Approximate values from a learned model (not simulated directly):

With ML-r2SCAN with HSE06 band edges, we obtain for a tungsten self-interstitial in strontium tungsten oxide (space group P2/c, #13) (remark: further charges may be stable) a (+/0) donor level above the valence band of 3.91 eV.
With ML-hybrid DFT (HSE06), we obtain for platinum incorporated on the silicon sublattice in chromium disilicide (space group P6222, #180) (remark: further charges may be stable) a (+/0) donor level above the valence band of 0.29 eV.
With ML-PBE0, we obtain for Hf on Mg's site in MgO (space group Fm-3m) (remark: further charges may be stable) a (+/0) donor level above the valence band of 6.48 eV.
With ML-hybrid DFT (HSE06), we obtain for a phosphorus self-interstitial in trizinc diphosphate (space group P21/c, #14) (remark: further charges may be stable) a (+/0) donor level above the valence band of 4.56 eV.